Surrogate-model predictions

Crystal & Space group & System & Theory & Remark & Result \\
\hline
monoclinic HfO2 & P21/c & nearest-neighbor pair of interstitial Fe and Lu at a Hf site & estimated HSE06 & - & binding energy (positive if they attract) (Fermi level at mid-gap) 0.4 eV \\
3C-SiC & - & Sb atom occupying a C site beside a Ga atom occupying a C site & ML-HSE06 & - & neutral complex dissociation energy 1.43 eV \\
MgO & Fm-3m & Al_Mg-Nb_Mg pair & estimated HSE06 & shallow levels aren't counted & +3/+2 level, VBM-referenced 3.33 eV \\
HfZrO4 & Pc & nearest-neighbour configuration of a vacancy left by a missing Zr atom and the O interstitial, an ordered alloy & surrogate HSE06 & - & neutral complex dissociation energy 2.2 eV \\
GaP & - & interstitial Cu [+2], zinc-blende & ML-r2SCAN & - & activation energy for migration 0.52 eV \\
wurtzite BeO & P63mc & Hf on Be's site next to La on Be's site & ML-HSE06 & - & binding energy (positive if they attract) (Hf_Be(+1) + La_Be(+1) → Hf_Be–La_Be(+2)) -0.17 eV \\
monoclinic ZrO2 & P21/c & N interstitial beside a V_Zr vacancy & ML-estimated HSE06 & shallow levels aren't counted & -5/-6 thermodynamic level (from VBM) 4.49 eV \\
rutile TiO2 & P42/mnm & Cl_i-K_i pair & ML-HSE06 & shallow levels aren't counted & transition level above valence band (+1/0) 2.72 eV \\